Predictions of a model fitted to DFT for possibly hypothetical materials (not first-principles results)

ML-r²SCAN+U and HSE06 gives NiN2O6 in P321, no. 150 a largest squared electromechanical coupling factor for thickness-shear vibration of 0.5 %. ML-DFT-r2SCAN predicts that SrSnGe3O9 in P-6c2, no. 188 has a largest squared electromechanical coupling factor for thickness-shear vibration of 0.1 %. ML-r²SCAN and HSE06 gives Sc2CdAs12S7 in I212121 a largest squared electromechanical coupling factor for thickness-shear vibration of 0.7 %. ML-DFT-r2SCAN gives La2AgInS5 in Cmc21, no. 36 a largest squared electromechanical coupling factor for thickness-shear vibration of 3.3 %. ML-DFT-r2SCAN predicts that CdAl2GeN4 in P3m1, no. 156 has a largest squared electromechanical coupling factor for thickness-shear vibration of 3.5 %. ML-DFT-r2SCAN predicts that AgAl3Sb2Se2 in P-4m2, no. 115 has a largest squared electromechanical coupling factor for thickness-shear vibration of 0.3 %. ML-DFT-r2SCAN gives Ba3Be3Ga2O9 in I-4, no. 82 a largest squared electromechanical coupling factor for thickness-shear vibration of 1.9 %. ML-DFT-r2SCAN predicts that Sr2(PO4)Br in Pna21, no. 33 has a largest squared electromechanical coupling factor for thickness-shear vibration of 3.2 %. ML-r²SCAN+rVV10 and r²SCAN gives KPrSnSe4 in P21, no. 4 a largest squared electromechanical coupling factor for thickness-shear vibration of 1.7 %. ML-DFT-r2SCAN predicts that NaAlSi2Ge7O20 in I-4, no. 82 has a largest squared electromechanical coupling factor for thickness-shear vibration of 2.5 %. ML-DFT-r2SCAN gives Sr2ScInS5 in Cmc21, no. 36 a largest squared electromechanical coupling factor for thickness-shear vibration of 1.0 %. ML-DFT-r2SCAN predicts that Zr4S5N2 in I4cm has a largest squared electromechanical coupling factor for thickness-shear vibration of 0.2 %. ML-r²SCAN+rVV10 and r²SCAN gives CsTlCl4 in Cm, no. 8 a largest squared electromechanical coupling factor for thickness-shear vibration of 4.2 %. ML-r²SCAN and HSE06 gives SrRuTaO6 in P312, no. 149 a largest squared electromechanical coupling factor for thickness-shear vibration of 1.3 %. ML-DFT-r2SCAN predicts that CoSn3P3 in P21, no. 4 has a largest squared electromechanical coupling factor for thickness-shear vibration of 0.2 %. ML-r²SCAN+rVV10 and r²SCAN predicts that BaCa3Sb2O in I4mm has a largest squared electromechanical coupling factor for thickness-shear vibration of 4.5 %.